Neural-network predictions for materials that may not exist.

Cs$_2$NpCu$_2$Se$_4$ (C2/m) by ML-r²SCAN => r2SCAN band gap without spin-orbit coupling 0.48 eV